ML estimates.

We ran ML-DFT (r2SCAN) on a neutral C vacancy in Sc2TaC2 (space group Pmmm) (C-rich) and found that its formation energy is 2.12 eV.

We ran ML-r²SCAN+rVV10 on Cc Cu2GeS3(010) on Fm-3m HfO2(111) (remark: this method failed a lab check) and found that its work of separation is 0.91 J/m².

We ran ML-r²SCAN+rVV10 on Nb5SeTe4 (space group Cmcm) and found that its shear modulus is 47.8 GPa.

We ran ML-r²SCAN+rVV10 on non-crystalline Y2O3-Al2O3 (molar ratio 66:34) (remark: a learned potential made the glass) and found that its density is 4.57 g/cm³.